Neural-network predictions for possibly hypothetical materials.

ML-r2SCAN+rVV10 run on Pr2O2Se(01-11) on GaNdN2(100) [Pmc21] [wurtzite (11-20)] (remark: this method failed a lab check) finished: work of separation W_sep = 1.23 J/m2